monoclinic SnFeYSrO₆ (Pc, No. 7)
functional: ML-r2SCAN+U
universal anisotropy index (5G_V/GR + KV/KR − 6): 0.06

trigonal Ni₉SrGe₄H₂ (P3̄1c, No. 163)
functional: ML-r²SCAN
universal anisotropy index (5G_V/GR + KV/KR − 6): 0.4

FeIr3O8 (Immm)
functional: ML-r²SCAN
universal anisotropy index (5G_V/GR + KV/KR − 6): 2.4

tetragonal NaCaTeF (P4/nmm, No. 129)
functional: ML-r²SCAN
universal anisotropy index (5G_V/GR + KV/KR − 6): 1.1

orthorhombic TaBa₂O₃N (Immm, No. 71)
functional: ML-r²SCAN
universal anisotropy index (5G_V/GR + KV/KR − 6): 0.7

orthorhombic La₄CO₃ (Cmmm, No. 65)
functional: ML-r²SCAN
universal anisotropy index (5G_V/GR + KV/KR − 6): 0.13

trigonal Co₂Pt₂RhLa (P3̄m1, No. 164)
functional: ML-r²SCAN
universal anisotropy index (5G_V/GR + KV/KR − 6): 0.8

tetragonal CuNi₂Mo (P4/mmm, No. 123)
functional: ML-r²SCAN
universal anisotropy index (5G_V/GR + KV/KR − 6): 1.0

orthorhombic Sr₄As₂S (Cmcm, No. 63)
functional: ML-r²SCAN
universal anisotropy index (5G_V/GR + KV/KR − 6): 0.7

cubic Al₄Nb₂Zr₃Si₅ (Pm3̄n, No. 223)
functional: ML-r²SCAN
universal anisotropy index (5G_V/GR + KV/KR − 6): 0.14

orthorhombic SnSeO₃ (Pnma, No. 62)
functional: ML-r²SCAN
universal anisotropy index (5G_V/GR + KV/KR − 6): 0.9

orthorhombic Rh₅Pt₅Nb₃Sc₃ (Pmm2, No. 25)
functional: ML-r²SCAN
universal anisotropy index (5G_V/GR + KV/KR − 6): 0.6

tetragonal Pt₅Pd₂Zr (I4/mmm, No. 139)
functional: ML-r²SCAN
universal anisotropy index (5G_V/GR + KV/KR − 6): 0.5

triclinic Ru₂PdSn₂Zn₂La (P1, No. 1)
functional: ML-r²SCAN
universal anisotropy index (5G_V/GR + KV/KR − 6): 0.9

orthorhombic V₂Cr₂GaS₈ (Imm2, No. 44)
functional: ML-r²SCAN
universal anisotropy index (5G_V/GR + KV/KR − 6): 0.16

hexagonal PtDy₆Te₂ (P6̄2m, No. 189)
functional: ML-r2SCAN+rVV10
universal anisotropy index (5G_V/GR + KV/KR − 6): 0.23

triclinic FeAl₄Mn₅Ge (P1, No. 1)
functional: ML-r²SCAN
universal anisotropy index (5G_V/GR + KV/KR − 6): 0.9

tetragonal Ge₃CrMn₂ (P4/mmm, No. 123)
functional: ML-r²SCAN
universal anisotropy index (5G_V/GR + KV/KR − 6): 0.6

Sr2ZnAs2 (Cmc21)
functional: ML-r2SCAN+rVV10
universal anisotropy index (5G_V/GR + KV/KR − 6): 0.7

K2S2 (P-62m)
functional: ML-r2SCAN+rVV10
universal anisotropy index (5G_V/GR + KV/KR − 6): 0.20

rhombohedral Zn₈Ti₃Sc (R3m, No. 160)
functional: ML-r²SCAN
universal anisotropy index (5G_V/GR + KV/KR − 6): 0.024

hexagonal AuIr₂Cu₃La₈Li₂ (P6̄m2, No. 187)
functional: ML-r²SCAN
universal anisotropy index (5G_V/GR + KV/KR − 6): 0.3

Ir2PdGa3 (P4/mmm)
functional: ML-r²SCAN
universal anisotropy index (5G_V/GR + KV/KR − 6): 0.7

triclinic IrS₃ (P1̄, No. 2)
functional: ML-r2SCAN+rVV10
universal anisotropy index (5G_V/GR + KV/KR − 6): 2.4